Machine-learning estimates, not calculations

compound  space group  case  theory  result
zinc-blende BAs  -  1NN complex of the W_B substitutional defect with the S-on-As substitution  ML-predicted HSE06  complex binding energy, S_As(+1) + W_B(0) → S_As–W_B(+1) 0.95 eV
monoclinic HfO2  -  substitutional C on the Hf site directly beside Ba substituting for Hf  surrogate HSE06  binding energy associated with Ba_Hf(-2) + C_Hf(-4) → Ba_Hf–C_Hf(-6) -0.51 eV
anatase TiO2  I41/amd  As at an O site next to F on the O site  ML-predicted HSE06  pair binding energy (As_O(+2) + F_O(+1) → As_O–F_O(+3)) 0.01 eV
h-BN  P63/mmc  N monovacancy paired with N occupying one B site at nearest-neighbour distance  ML-predicted HSE06  binding energy for all-neutral constituents 2.97 eV
tetragonal SrTiO3  -  C on O's site next to Fe on Ti's site  ML-HSE06  equilibrium binding energy at mid-gap 0.77 eV
diamond cubic Si  -  vanadium interstitial defect complexed with a manganese interstitial defect  ML-predicted HSE06  pair binding energy (neutral defects, positive means attraction) 1.29 eV
zinc-blende InP  -  N on P's site next to a vacancy of P  ML-estimated HSE06  complex binding energy with E_F at mid-gap 0.14 eV
zinc-blende GaSb  -  I on Sb's site next to interstitial Mn  ML-estimated HSE06  binding energy for all-neutral constituents 0.5 eV